Machine-learning estimates, not calculations

α-quartz GeO2 in P3121, Be on Ge's site next to Ta on Ge's site / surrogate HSE06 (remark: shallow levels aren't counted) / (+/0) charge transition level above the VBM 1.74 eV
HfO2 in Pca21, C on Hf's site next to In on Hf's site / ML-HSE06 (remark: shallow levels aren't counted) / (5-/6-) charge transition level above the VBM 5.75 eV
4H-SiC, Cl–Li defect pair (Cl_C–Li_Si) / ML-predicted HSE06 (remark: shallow levels aren't counted) / (-/2-) charge transition level above the VBM 2.92 eV
alpha-Al2O3 in R-3c, rhombohedral, Ge–Al defect pair (Ge_Al–Al_i) / ML-estimated HSE06 (remark: shallow levels aren't counted) / (0/-) charge transition level above the VBM 7.3 eV
A-type La2O3, C–Cu defect pair (C_La–Cu_i) / ML-predicted HSE06 (remark: shallow levels aren't counted) / (3-/4-) charge transition level above the VBM 4.16 eV
tetragonal SnO, P–vacancy defect pair (P_Sn–Vac_O) / ML-HSE06 (remark: shallow levels aren't counted) / (3+/+) charge transition level above the VBM 0.13 eV
molybdenite (MoS2) in P63/mmc, hexagonal, Mo–K defect pair (Mo_S–K_i) / ML-HSE06 (remark: shallow levels aren't counted) / (2+/+) charge transition level above the VBM 0.23 eV
ordered Hf0.5Zr0.5O2 in Pc, monoclinic, Li–K defect pair (Li_Hf–K_i), ordered alloy structure / ML-estimated HSE06 (remark: shallow levels aren't counted) / (+/0) charge transition level above the VBM 0.93 eV
monoclinic ZrO2, Mg–W defect pair (Mg_Zr–W_Zr) / estimated HSE06 (remark: shallow levels aren't counted) / (2+/0) charge transition level above the VBM 0.98 eV
wurtzite AlN in P63mc, Se on N's site next to W on Al's site / estimated HSE06 (remark: shallow levels aren't counted) / (0/-) charge transition level above the VBM 4.79 eV
BN in F-43m, cubic, C–Re defect pair (C_B–Re_B) / ML-estimated HSE06 (remark: shallow levels aren't counted) / (3+/2+) charge transition level above the VBM 1.65 eV
beta-Si3N4 in P63/m, hexagonal, vacancy–Cr defect pair (Vac_Si–Cr_i) / estimated HSE06 (remark: shallow levels aren't counted) / (-/2-) charge transition level above the VBM 2.54 eV